Please note that all values here are machine-learned estimates of the indicated method's results, not actual calculations or measurements. Some random noise has been added.

Question: For a vacancy of Si next to C on Si's site in zinc-blende SiGe (F-43m, an ordered alloy), what is the binding energy Eb (neutral defects, energy released on pairing) in estimated HSE06 hybrid DFT? Answer: 0.09 eV.
In the case of a native S interstitial complexed with a Re atom occupying a W lattice site in tungstenite (WS2) (P6_3/mmc), the Eb (neutral defects, > 0 is attractive) from estimated HSE06 hybrid DFT is 0.5 eV.
The estimated r2SCAN meta-GGA prediction for the segregation energy (best interface site versus semiconductor bulk, negative values favour pile-up) of one zinc atom in place of a host Si atom at the plane of contact between VGe₂ and Si (111) (remark: an idealized interface) is -2.1 eV.
With estimated HSE06 hybrid DFT, the binding energy E$_b$ (neutral defects, positive if bound) for the Sc–Li complex (Sc$_{B}$–Li$_{i}$) in BN (F-43m, cubic) is 0.7 eV.
For a S interstitial defect neighboring Ag replacing In in InP, estimated HSE06 hybrid DFT gives the binding energy of the complex for neutral defects (positive if bound) as 0.54 eV.
For a system consisting of the vacancy-dopant cluster Te3SV in diamond-cubic Ge (remark: all defects neutral), the estimated HSE06 hybrid DFT total binding energy is 9.2 eV.
For a system consisting of Ag (111) on Ta₃N₅ (110) with an amount of oxygen equivalent to 0.62 ML where the two meet (remark: not checked against measurements), the estimated r2SCAN meta-GGA relaxed adhesion energy (work per area to split the interface, minimized over which surface keeps the impurity) is about 1.31 J/m².
The segregation energy per atom (most stable interface position minus a position inside the semiconductor) obtained with estimated r2SCAN meta-GGA for a single sulfur atom replacing Ge at the interface between Pt₂Ge (Fe2P type) and Ge (100) (remark: an idealized interface) is -2.4 eV.
For an interstitial nitrogen atom at the interface between Pb (fcc) and Si (110) (remark: an idealized interface), the dopant segregation energy (best interface site relative to the semiconductor interior, negative if the interface is preferred) expected from estimated r2SCAN meta-GGA is -1.79 eV.
For TiN (001) bonded to MoB (112) with manganese at an areal density of 7.8 nm^-2 in between (remark: not checked against measurements), the work of separation expected from estimated r2SCAN meta-GGA is 2.7 J/m².
Within the estimated HSE06 hybrid DFT approximation, the cluster binding energy (isolated neutral vacancy and dopants minus the neutral cluster) for the Se3V complex in diamond cubic silicon takes the value 8.5 eV.
